BaMgCdSb2 (barium magnesium cadmium antimonide) in P3m1, no. 156 by ML-r2SCAN+rVV10 → electron band mass 0.253 m0
GeW7Si16O48 in C2, no. 5, neutral O vacancy, O-rich by ML-r2SCAN → formation energy E_f 4.53 eV
Ba12GeAu6 in R-3, (21-31) surface by ML-r2SCAN → workfunction 2.36 eV
Sr2Fe2OS2F2 in I4/mmm, no. 139, at 300 K by ML-r2SCAN → κL (isotopically pure) 3.3 W/(m·K)
non-crystalline YNH (atomic ratio Y:N:H = 83:4:13, ρ = 2.265 g/cm³) by ML-r2SCAN+rVV10 (remark: a learned potential made the glass) → modulus of elasticity in tension 50.1 GPa
Zr-Rh-In compound Zr5Rh2In4 in Pbam, no. 55 by ML-r2SCAN → Drude plasma energy ħΩ_p 2.51 eV
SnSeS in C2/m, at 300 K by ML-r2SCAN+rVV10 → κL (isotopically pure) 8.5 W/(m·K)
Pnma MgB4(001) on P213 CoSi(100) by ML-r2SCAN+rVV10 (remark: this method failed a lab check) → work per unit area to separate the interface into two free surfaces 3.03 J m-2
C4H14Cl2N2O in C2/c by ML-HSE06 (remark: without LO-TO splitting) → maximum zone-center phonon frequency (no LO-TO splitting) 3536 cm^-1
Ca3CoTaO7 (calcium cobalt tantalum oxide) in Cm, no. 8 by ML-r2SCAN+U → effective mass of a hole (m*h) 1.21 m0
CaScPd4B4 (calcium scandium palladium boride) in P4/mmm, no. 123 by ML-r2SCAN → rigidity modulus 63 GPa
non-crystalline Hf–Ta–Ge–Zr–O (12.4 at.% Hf, 9.5 at.% Ta, 5.1 at.% Ge, 4.8 at.% Zr and 68.3 at.% O) by ML-r2SCAN+rVV10 (remark: a learned potential made the glass) → formation energy per atom (E_form) -3.17 eV atom⁻¹
monoclinic Zn3(BO3)2 by ML-r2SCAN (remark: without LO-TO splitting) → maximum zone-center phonon frequency (no LO-TO splitting) 1343 cm^-1
ZnGaON in R3m, no. 160 by ML-r2SCAN → direction-averaged coefficient of linear thermal expansion (CLTE) at room temperature 4.5 ppm/K
AuSnSbSe3 in P-1, no. 2 by ML-r2SCAN+rVV10 → effective mass of a hole (m*h) 0.50 m0
non-crystalline Zn–Si–P–O (13.3 at.% Zn, 11.5 at.% Si, 11.1 at.% P and 64.1 at.% O) by ML-r2SCAN+rVV10 (remark: a learned potential made the glass) → modulus of elasticity in tension 59 GPa
CoTiTaO6 in Cmm2 by ML-r2SCAN+U → estimated band-gap energy 1.60 eV
Li2CdSiS4 in I-42m, no. 121, In incorporated on the Cd sublattice by ML-r2SCAN+rVV10 with HSE06 band edges (remark: further charges may be stable) → (1+/0) thermodynamic transition level above the valence band edge 2.90 eV
1L MoSSe (S side down) on an Au(110) electrode by ML-r2SCAN+rVV10 with HSE06 band edges (remark: this method failed a lab check) → electron barrier height 0.38 eV
NbTa8 in I4/mmm, (100) surface by ML-r2SCAN → workfunction 3.81 eV
Ho-Mn-Cu compound Ho2MnCu in P21, no. 4 by ML-r2SCAN → K0 60 GPa
Rh(111) on top of α-MoB-structured MoB(112) by ML-r2SCAN+rVV10 (remark: this method failed a lab check) → reversible work per unit area to separate the interface into two free surfaces 4.86 J m-2
C9H17NO3 in P-1, no. 2 by ML-r2SCAN+rVV10 → rigidity modulus 6.0 GPa
Ti3CuPb2O8 in P4332, neutral O vacancy, O-rich by ML-r2SCAN → formation energy E_f 4.53 eV